Machine-learning estimates, not calculations

formula  theory  remark  work of separation [J/m²]
Fm3̄m SrS(100)/Pm3̄m RbGeI₃(100) stack  ML-predicted r2SCAN+rVV10  -  0.3
Fm-3m Cs2SnCl6(111) on P-3m1 CaZn2P2(0001)  ML-predicted r2SCAN+rVV10  -  0.28
P3̄c1 Mg₄Nb₂O₉(0001)/P4/nmm BiOF(001) stack  ML-predicted r2SCAN+rVV10  -  0.8
Pm3̄m LiTl(110)/P4₁32 Ta₃Al₂C(100) stack  ML-predicted r2SCAN+rVV10  -  2.14
Sr(111) deposited on LaPO₄(001) (monazite type)  ML-predicted r2SCAN+rVV10  this method failed a lab check: a work of adhesion's change between two substrates  0.88
P4₂/nmc HfO₂(001)/P4/nmm BiOF(001) stack  ML-predicted r2SCAN+rVV10  -  1.33
P21212 Pd7Se4(010) on P-6m2 LiPd(0001)  ML-predicted r2SCAN+rVV10  -  2.48
Cmcm ScSi(010)/Cmcm BaPd(111) stack  ML-predicted r2SCAN+rVV10  -  1.53
P6₃/mmc Tm(101̄1)/C2/m TaTe₂(201̄) stack  ML-predicted r2SCAN+rVV10  -  2.22
I41/a HfGeO4(001) on R-3m Ge4As2Te7(0001)  ML-predicted r2SCAN+rVV10  -  0.43
P42/mnm RuO2(100) on Fm-3m K2S(110)  ML-predicted r2SCAN+rVV10  this method failed a lab check: work of separation  0.92
Fm-3m PrH2(110) on Im-3m Mo(110)  ML-predicted r2SCAN+rVV10  -  2.53
Cmcm CaTi₂O₄(001)/R3̄c InF₃(0001) stack  ML-predicted r2SCAN+rVV10  this method failed a lab check: work of separation  2.56
Pm-3m NbRh3(110) on P42/mnm IrO2(100)  ML-predicted r2SCAN+rVV10  -  3.92
P4/mbm V₃B₂(110)/P6₃/mmc LaSeF(101̄2) stack  ML-predicted r2SCAN+rVV10  this method failed a lab check: work of separation  2.07
P6₃/mmc Mg(101̄0)/Fd3̄m TiW(100) [bcc (100)] stack  ML-predicted r2SCAN+rVV10  -  2.34
R3̄c LaCuO₃(112̄0)/Cmcm BaPd(010) stack  ML-predicted r2SCAN+rVV10  -  2.12
Cu(001) deposited on Ga-terminated Ti₂GaC(0001) (211 MAX type)  ML-predicted r2SCAN+rVV10  this method has passed no lab check, and failed one on pairs that react  3.19
I4/mmm MoSi2(001) on P63/mmc Nb2AlC(0001)  ML-predicted r2SCAN+rVV10  -  4.91
Fm3̄m NbN(100)/R3̄m TlBiS₂(011̄2) stack  ML-predicted r2SCAN+rVV10  this method failed a lab check: work of separation  0.89
Pm3̄m Ni₃Si(110)/P6₃/mmc Ta₄AlC₃(0001) stack  ML-predicted r2SCAN+rVV10  -  5.09
P4/mmm MnPt(101)/Pm3̄m PrMg(110) stack  ML-predicted r2SCAN+rVV10  -  2.74
P3̄m1 PtSe₂(0001)/Pmc2₁ AlInN₂(010) [wurtzite (10-10)] stack  ML-predicted r2SCAN+rVV10  this method failed a lab check: work of separation  0.66
Fm3̄m Pt(110)/Pm3̄m CoGa(110) stack  ML-predicted r2SCAN+rVV10  -  4.17
P6₃/mmc AlTi₄N₃(0001)/P2₁/c Bi₂O₃(010) stack  ML-predicted r2SCAN+rVV10  this method failed a lab check: work of separation  2.15
Fm3̄m HfB₁₂(111)/Fd3̄m LaRu₂(111) stack  ML-predicted r2SCAN+rVV10  -  4.64
Pbca ZnSb(100)/Pnma MoO₃(100) stack  ML-predicted r2SCAN+rVV10  -  0.37
Pm3̄m YPt₃(111)/P2₁/c MoO₂(101̄) stack  ML-predicted r2SCAN+rVV10  -  1.59
I4/mmm Y₂BiO₂(101)/R3̄m KPrO₂(101̄4) stack  ML-predicted r2SCAN+rVV10  this method failed a lab check: work of separation  0.84
Pm3̄m TiIr₃(100)/P2₁3 PtAl(100) stack  ML-predicted r2SCAN+rVV10  -  3.92
Pnnm Pd₂B(101)/P6/mmm CoSn(101̄0) stack  ML-predicted r2SCAN+rVV10  -  2.88
F4̄3m NiMnSb(110)/Fm3̄m ThO₂(110) stack  ML-predicted r2SCAN+rVV10  this method failed a lab check: work of separation  1.73